# Output of a DFT surrogate (not simulated directly)

ML-r2SCAN shifted to the HSE06 gap + spin-orbit coupling run on trigonal SrMg₂Bi₂ intermetallic in P-3m1, No. 164 finished: direct absorption at 589 nm = 18.3 per μm
ML-r2SCAN+U run on monoclinic barium chromium fluoride (BaCrF₇) in P2₁/c, No. 14 finished: Debye temperature = 251 K
ML-r²SCAN run on orthorhombic lanthanum aluminum tungsten oxide (LaAlWO₆) in Cmce, No. 64 finished: predicted least direct gap slope with log volume = -0.83 eV
ML-r2SCAN+rVV10 run on BiCdCsBr6 in P-31c finished: cohesive energy with spin-orbit coupling = 2.44 eV/atom
ML-r²SCAN run on tetragonal Ag₄NiAl₅ intermetallic in P4/m, No. 83 finished: magnetisation = 0.026 T
ML-r2SCAN+rVV10 run on amorphous Pt78Al14La8 oxynitride with 39% N (remark: a learned potential made the glass) finished: mean coordination of the cations = 4.97
ML-r²SCAN run on hexagonal manganese tin platinum selenide (MnSn₃Pt₁₀Se₂) in P-6m2, No. 187 finished: states at Fermi level = 0.393 per eV per atom
ML-r2SCAN+U run on TlV5Ir2O16 in C2 finished: distance to the next valence band of its spin = 0.071 eV